Surrogate-model predictions for known or invented materials:

At the ML-r2SCAN with HSE06 band edges level, the Ge(111)–Hf₂Pd interface (remark: this method failed a lab check) shows a barrier height ΦBn of 0.47 eV.
At the ML-r2SCAN with HSE06 band edges level, the H-terminated diamond(110)–YIn interface (remark: this method failed a lab check) shows a barrier height ΦBn of 4.20 eV.
According to ML-r2SCAN with HSE06 band edges, the GaN(101̄0)–Hf₃Ge₂ interface (remark: this method failed a lab check) has a barrier height ΦBn of 0.66 eV.
At the ML-r2SCAN with HSE06 band edges level, GdB2 on GaSb(110) (remark: this method failed a lab check; 4f levels left out) shows a barrier height ΦBn of 0.33 eV.
According to ML-r2SCAN with HSE06 band edges, the InGaP₂(110)–WIr₃ interface (remark: this method failed a lab check) has a barrier height ΦBn of 0.70 eV.
According to ML-r2SCAN with HSE06 band edges, the InP(110)–PdCu₃ interface (remark: this method failed a lab check) has a barrier height ΦBn of 0.36 eV.
According to ML-r2SCAN with HSE06 band edges, the Si(001)–Pt₃Zn interface (remark: this method failed a lab check) has a barrier height ΦBn of 0.67 eV.
At the ML-r2SCAN with HSE06 band edges level, the In₂AsP(001)–MgAu interface (remark: this method failed a lab check) shows a barrier height ΦBn of -0.12 eV.
According to ML-r2SCAN with HSE06 band edges, the GaN(0001)–MoIr₃ interface (remark: this method failed a lab check) has a barrier height ΦBn of 1.74 eV.
At the ML-r2SCAN with HSE06 band edges level, Ag3Sn on 6H-SiC(000-1) (remark: this method failed a lab check) shows a barrier height ΦBn of 2.40 eV.
According to ML-r2SCAN with HSE06 band edges, the O-terminated diamond(110)–In interface (remark: this method failed a lab check) has a barrier height ΦBn of 3.80 eV.
According to ML-r2SCAN with HSE06 band edges, V3Pd on InGaAs2(110) (remark: this method failed a lab check) has a barrier height ΦBn of -0.09 eV.